Estimated by a model fitted to DFT

| formula | theory | remark | work of separation W_sep [J/m²] |
|---|---|---|---|
| film of monoclinic BiVO4(010) on Rb2TeCl6(100) | ML-predicted r²SCAN+rVV10 | - | 0.29 |
| film of Mo3Al2C(110) on CdCl2(0001) | ML-predicted r²SCAN+rVV10 | this method failed a lab check: work of separation | 0.44 |
| film of Ni3B(011) on ZrSi2(010) | ML-predicted r²SCAN+rVV10 | - | 4.5 |
| film of ScGe2(010) on ZnAs2(100) | ML-predicted r²SCAN+rVV10 | this method failed a lab check: work of separation | 1.21 |